Predictions of a model fitted to DFT for materials that may not exist:

ML-r2SCAN+rVV10 with HSE06 band edges gives Be (0001) on top of Sr-terminated orthorhombic perovskite-structured SrSnO3 (010) an electron barrier of 0.35 eV.
ML-r2SCAN+rVV10 with HSE06 band edges gives Fe (110) on top of matlockite-structured BiOCl (001) an electron barrier of -0.15 eV.
ML-r2SCAN+rVV10 with HSE06 band edges gives Ru (0001) on top of orthorhombic perovskite-structured NaTaO3 (120) an electron barrier of 0.53 eV.
ML-r2SCAN+rVV10 with HSE06 band edges gives V(110) on Sc2Si2O7(110) (thortveitite structure) an electron barrier of 1.52 eV.
ML-r2SCAN+rVV10 with HSE06 band edges predicts that AgMg(110) on ScPO4(100) (zircon structure) has an electron barrier of 1.44 eV.
ML-r2SCAN+rVV10 with HSE06 band edges predicts that Re (0001) on top of orthorhombic perovskite-structured YAlO3 (010) has an electron barrier of 3.85 eV.
ML-r2SCAN+rVV10 with HSE06 band edges gives Cu (001) on top of fluorite-structured CaF2 (110) an electron barrier of 4.24 eV.
ML-r2SCAN+rVV10 with HSE06 band edges predicts that Tl (0001) on top of Mg-terminated cubic perovskite-structured KMgF3 (001) has an electron barrier of 4.08 eV.
ML-r2SCAN+rVV10 with HSE06 band edges predicts that Ni (111) on top of Ga2O3 (01−12) (corundum type) has an electron barrier of 1.51 eV.
ML-r2SCAN+rVV10 with HSE06 band edges predicts that Rh (111) on top of X1 oxyorthosilicate-structured La2SiO5 (−101) has an electron barrier of 3.21 eV.
ML-r2SCAN+rVV10 with HSE06 band edges predicts that Sn (100) on top of rock salt-structured SrO (110) has an electron barrier of 1.27 eV.
ML-r2SCAN+rVV10 with HSE06 band edges gives Cu (001) on top of wurtzite-structured BeO (11−20) an electron barrier of 4.98 eV.
ML-r2SCAN+rVV10 with HSE06 band edges predicts that Ru (0001) on top of rock salt-structured NaF (001) has an electron barrier of 4.35 eV.
ML-r2SCAN+rVV10 with HSE06 band edges gives Rh (111) on top of ZrO2 (111) (baddeleyite type) an electron barrier of 1.85 eV.
ML-r2SCAN+rVV10 with HSE06 band edges predicts that Re (0001) on top of wurtzite-structured BeO (10−10) has an electron barrier of 5.35 eV.
ML-r2SCAN+rVV10 with HSE06 band edges gives Re (0001) on top of HfO2 (110) (polar orthorhombic hafnia type) an electron barrier of 2.58 eV.